Machine-learning estimates, not calculations

| compound | theory | remark | work of separation [J/m²] |
|---|---|---|---|
| CsBr(110) (Pm3̄m)/TlBiS₂(101̄4) (R3̄m) interface | ML-estimated r2SCAN+rVV10 | - | 0.4 |
| R-3m Sb(0001) on P63/mmc BN(0001) | ML-estimated r2SCAN+rVV10 | this method failed a lab check: work of separation | 0.3 |
| ZrO₂(001) (P4₂/nmc)/CdUO₄(010) (Cmmm) interface | ML-estimated r2SCAN+rVV10 | - | 1.5 |
| Fm-3m InTe(111) on Im-3m K(111) | ML-estimated r2SCAN+rVV10 | - | 1.2 |
| P6/mmm BaAg5(10-10) on P42/mnm MgF2(100) | ML-estimated r2SCAN+rVV10 | this method failed a lab check: work of separation | 0.6 |
| Ni₂Si(101) (Pnma)/NbIr(101) (P4/mmm) interface | ML-estimated r2SCAN+rVV10 | - | 4.1 |
| Sn(100) (I4₁/amd)/Co(111) (Fm3̄m) interface | ML-estimated r2SCAN+rVV10 | - | 2.7 |
| NbAs(001) (I4₁md)/TiSb₂(101) (I4/mcm) interface | ML-estimated r2SCAN+rVV10 | - | 3.4 |